{"formula": "monoclinic Ba3Ni2Pb2F14 (barium nickel lead fluoride)", "sg": "Pc", "xc": "ML-PBEsol+U", "optical permittivity ε_opt": 2.90}
{"formula": "monoclinic YAl7N8 (yttrium aluminum nitride)", "sg": "Cm", "case": "antisite aluminum on the nitrogen sublattice (AlN)", "xc": "ML-r²SCAN with HSE06 band edges", "remark": "further charges may be stable", "acceptor ionization energy (0/-) [eV]": 3.20}
{"formula": "non-crystalline Si–Sr–La–O (30.8 at.% Si, 2.1 at.% Sr, 1.4 at.% La and 65.8 at.% O)", "xc": "an ML model of a learned potential", "mass density (ρ) [g/cm^3]": 2.49}
{"formula": "monoclinic intermetallic Zr4Nb6PdRu5", "sg": "Pm", "xc": "ML-DFT-r2SCAN", "ωp [eV]": 3.42}
{"formula": "non-crystalline B–La–O (30.4 at.% B, 9.6 at.% La and 60 at.% O)", "xc": "ML-r²SCAN+rVV10", "remark": "a learned potential made the glass", "per-atom formation energy [eV per atom]": -2.91}
{"formula": "monoclinic NaLi4Cl5 (sodium lithium chloride)", "sg": "C2/m", "xc": "ML-DFT-HSE06", "optical permittivity ε_opt": 2.68}
{"formula": "tetragonal LiCu2AgS3 (lithium copper silver sulfide)", "sg": "P-4m2", "case": "(112) surface plane", "xc": "an ML model of the study of adsorption in HSE06+D4 (starting from r²SCAN's structures)", "ΔE_H* (HSE06+D4) [eV]": -0.59}
{"formula": "Ru3Ga", "sg": "C2", "xc": "ML-DFT-r2SCAN", "B0 [GPa]": 269}
{"formula": "PdIn2", "sg": "Fddd", "case": "(111) surface", "xc": "ML-DFT-r2SCAN", "DFT-r2SCAN adsorption energy of atomic hydrogen [eV]": 0.07}
{"formula": "InxGa1−xN (x = 0.3125)/GaN interface grown on AlN(0001)", "xc": "ML-HSE06 + spin-orbit coupling", "remark": "this method failed a lab check", "VBO (In0.3125Ga0.6875N relative to GaN) [eV]": 0.44}
{"formula": "non-crystalline Zr–La–Si–O (20.1 at.% Zr, 7.6 at.% La, 6.9 at.% Si and 65.4 at.% O)", "xc": "ML-r²SCAN with HSE06's shift", "remark": "a learned potential made the glass; this method failed a lab check", "predicted Tauc gap [eV]": 5.36}
{"formula": "TiAl(101) deposited on TaB(111) (CrB structure)", "xc": "ML-r²SCAN+rVV10", "remark": "this method failed a lab check", "interfacial work of separation [J/m²]": 4.17}
{"formula": "non-crystalline Hf–Si–Zr–O (27.7 at.% Hf, 3.3 at.% Si, 2.3 at.% Zr and 66.7 at.% O)", "xc": "ML-r²SCAN+rVV10", "remark": "a learned potential made the glass", "Young's modulus of elasticity [GPa]": 142}
{"formula": "monoclinic Ba4CrRe6IrO25", "sg": "Cm", "case": "300 K", "xc": "ML-DFT-r2SCAN", "lattice thermal conductivity without isotope scattering [W/m-K]": 1.62}
{"formula": "Cd2SeTe(001)/Rh2Sb interface", "xc": "ML-DFT-r2SCAN", "interfacial energy σ [J/m²]": 0.68}
{"formula": "Si(111)/YPt2 interface", "xc": "ML-r²SCAN with HSE06 band edges", "remark": "this method failed a lab check", "electron injection barrier [eV]": 0.58}
{"formula": "Ni3V electrode on a-Al2O3, with 7 O/nm² at the interface", "xc": "ML-DFT-r2SCAN", "remark": "a learned potential made the glass", "unrelaxed Wad [J/m²]": 2.31}
{"formula": "MgSe(100)/hexagonal MoTe2(0001) interface", "xc": "ML-r²SCAN+rVV10 with HSE06 band edges", "VBO (MgSe relative to MoTe2) [eV]": -0.36}
{"formula": "tetragonal TeK2Se4", "sg": "P4/nnc", "case": "neutral selenium monovacancy (VSe), Se-rich limit", "xc": "ML-DFT-r2SCAN", "formation energy E_f [eV]": 0.61}
{"formula": "rhombohedral Ac2FeInO6 (actinium iron indium oxide)", "sg": "R3", "case": "300 K", "xc": "ML-r²SCAN+U", "lattice thermal conductivity without isotope scattering [W/m-K]": 3.20}
{"formula": "InSb/In0.1875Al0.8125As0.4375Sb0.5625 on GaSb(001)", "xc": "ML-HSE06 + spin-orbit coupling", "remark": "this method failed a lab check", "VBO (InSb relative to In0.1875Al0.8125As0.4375Sb0.5625) [eV]": 0.83}
{"formula": "monoclinic Ba2SiSe4", "sg": "P21/c", "xc": "ML-DFT-HSE06", "predicted band-gap energy [eV]": 3.27}
{"formula": "Pt(111) on Na2O(111) (antifluorite structure)", "xc": "ML-r²SCAN+rVV10 with HSE06 band edges", "electron injection barrier [eV]": 2.66}
{"formula": "InAs/Hg0.3125Cd0.6875Se on In0.55Ga0.45As(110)", "xc": "ML-HSE06 + spin-orbit coupling", "remark": "this method failed a lab check", "VBO (InAs relative to Hg0.3125Cd0.6875Se) [eV]": 0.55}